{"formula": "orthorhombic Na2Sn(OH)6", "sg": "#26", "xc": "ML-HSE06", "high-frequency dielectric constant": 2.50}
{"formula": "CaMg2WN4", "sg": "Pmn21", "xc": "ML-r²SCAN", "high-frequency dielectric constant": 4.68}
{"formula": "hexagonal C8H8N2O3", "sg": "#176", "xc": "ML-r²SCAN", "r2SCAN-calculated ε_inf": 2.86}
{"formula": "orthorhombic GdY2ZrScO8", "sg": "#36", "xc": "ML-HSE06, on the structure from r²SCAN+rVV10", "optical dielectric constant ε∞ calculated with HSE06": 3.95}
{"formula": "tetragonal SrV4O10", "sg": "#109", "xc": "ML-HSE06", "high-frequency dielectric constant": 3.88}
{"formula": "trigonal Ca4Ta2O9", "sg": "#165", "xc": "ML-HSE06", "high-frequency dielectric constant": 3.44}
{"formula": "triclinic MgMo3Se4", "sg": "#2", "xc": "ML-r²SCAN", "r2SCAN-calculated ε_inf": 12.8}
{"formula": "LaBO3", "sg": "C2/c", "xc": "ML-HSE06", "high-frequency dielectric constant": 3.40}
{"formula": "Mg2Sn(CN2)N2", "sg": "P-3m1", "xc": "ML-HSE06", "high-frequency dielectric constant": 4.57}
{"formula": "trigonal KMnFeF6", "sg": "#150", "xc": "ML-r²SCAN+U and HSE06", "high-frequency dielectric constant": 2.16}
{"formula": "monoclinic C15H10CsNO5", "sg": "#4", "xc": "ML-r²SCAN", "r2SCAN-calculated ε_inf": 2.91}
{"formula": "GaCl2", "sg": "Pnna", "xc": "ML-HSE06", "high-frequency dielectric constant": 3.34}
{"formula": "hexagonal CsMnI3", "sg": "#194", "xc": "ML-r²SCAN+U+rVV10 and HSE06", "high-frequency dielectric constant": 3.76}
{"formula": "Si2SeS3", "sg": "Pm", "xc": "ML-r²SCAN and r²SCAN+rVV10", "high-frequency dielectric constant": 4.44}
{"formula": "tetragonal LiNdZn2GeS7", "sg": "#123", "xc": "ML-r²SCAN and r²SCAN+rVV10", "high-frequency dielectric constant": 5.58}
{"formula": "orthorhombic SrYAuSe3", "sg": "#63", "xc": "ML-r²SCAN", "r2SCAN-calculated ε_inf": 7.41}